AlTi4N5 (I4/mmm), (110) surface by ML-DFT-r2SCAN => surface energy σ 1.49 J/m²
BaCaPtO3 (C2/m) by ML-DFT-r2SCAN => clamped-ion dielectric permittivity ε(∞) 5.49
amorphous Sb–Te–Se (18 at.% Sb, 25 at.% Te and 57 at.% Se) by ML-r2SCAN+D3 (remark: a learned potential made the glass) => formation energy -0.01 eV atom⁻¹
VPd3/AlN (000-1) by ML-DFT-r2SCAN => energy per unit interface area 1.90 J/m²
Zr2MoRe3 (R-3m), (01-12)-oriented surface by ML-DFT-r2SCAN => workfunction 4.05 eV
NiGaV3Se8 (R3m), neutral Se vacancy, Se-rich by ML-r2SCANh => formation energy E_f 1.89 eV
Mg4PI5 (P21/m) by ML-DFT-HSE06 => estimated electronic band gap 3.04 eV
body-centered cubic W, Si at infinite dilution by ML-DFT-r2SCAN => heat of solution ΔH_sol from the pure element 0.53 eV
Co–Zr–B glass (59 at.% Co, 16 at.% Zr and 25 at.% B) by ML-DFT-r2SCAN (remark: a learned potential made the glass) => formation energy -0.15 eV atom⁻¹
Sr3As4Se10S (C2/m) by ML-r2SCAN+rVV10 (remark: without LO-TO splitting) => ω_max(Γ) 338 1/cm
Im-3m Ta(110) on Pnnm CrB4(100) by ML-r2SCAN+rVV10 (remark: this method failed a lab check) => interfacial work of separation 5.50 J/m²
amorphous LaSiHfON (31.3 at.% La, 9.4 at.% Si, 2.1 at.% Hf, 31.4 at.% O and 25.7 at.% N) by ML-r2SCAN+rVV10 (remark: a learned potential made the glass) => density (d) 5.96 g/cm^3
V3Sb/4H-SiC (000-1) by ML-DFT-r2SCAN => energy per unit interface area 1.83 J/m²
Sr4In4SiGe3 (C2/m), (001)-oriented surface by ML-DFT-r2SCAN => workfunction 3.44 eV
CoPt (Cm), (010) surface by ML-RPBE => RPBE adsorption energy of O 0.61 eV
ordered Na0.5Li0.5C6 (P6/mmm) by ML-DFT-r2SCAN => B0 145 GPa
ZrI2 (P21/m), tellurium replacing iodine by ML-r2SCAN+rVV10 with HSE06 band edges (remark: further charges may be stable) => transition level ε(0/1-) measured from the VBM 0.45 eV
tetragonal TiAlN2 (110) [rock salt (100)]/rhombohedral ZnPtF6 (12-32) stack by ML-r2SCAN+rVV10 with HSE06 band edges (remark: this method failed a lab check) => electron barrier height 1.19 eV
CaLa4Mg3Ag4Se12 (Pnma) by ML-r2SCAN+rVV10 => formation energy per atom -1.56 eV atom⁻¹
MgSeO4 (P21/c), (001) surface by ML-DFT-r2SCAN => surface energy σ 0.61 J/m²
Ta in Pd at 550 K by ML-DFT-r2SCAN => ΔG_seg (bulk → GB) -0.05 eV
K2TaNbO6 (R3m), (11-23)-oriented surface, from the bulk band edges by ML-DFT-r2SCAN => ionization potential 5.97 eV
Sr3RuAu2 (P4/mmm) by ML-DFT-r2SCAN => B0 46.1 GPa
C12H10Cl3Se2Pu (P-1), (031)-oriented surface by ML-r2SCAN+rVV10 => surface energy σ 0.16 J/m²
Ca2Ac3Ta3I2O13 (P-1) by ML-r2SCAN+rVV10 => formation energy per atom -3.32 eV atom⁻¹
LiHg3 (P63/mmc), (20-21)-oriented surface by ML-DFT-r2SCAN => surface energy σ 0.38 J/m²
P63/mmc Zn(0001) on Pm-3m YZn(110) by ML-r2SCAN+rVV10 (remark: this method failed a lab check) => interfacial work of separation 2.14 J/m²
In2HfO5 (P-3m1) by ML-DFT-r2SCAN => clamped-ion dielectric permittivity ε(∞) 4.35
stack with a mixed oxide of cerium (75%) and scandium (25%) between amorphous SiO2 and amorphous HfO2 by ML-DFT-r2SCAN (remark: a learned potential made the glass; this method failed a lab check; the HfO2 is largely crystalline) => threshold voltage shift -0.438 V
Zr6IrAl2 (P-62m), (11-20)-oriented surface by ML-RPBE => RPBE adsorption energy of H -1.04 eV
amorphous Si60Y34Ti6 oxynitride with 17% N by ML-DFT-r2SCAN (remark: a learned potential made the glass) => estimated energy gap including band tails 2.83 eV
BeW3N6 (Cmc21), (100)-oriented surface by ML-DFT-r2SCAN => surface energy σ 1.31 J/m²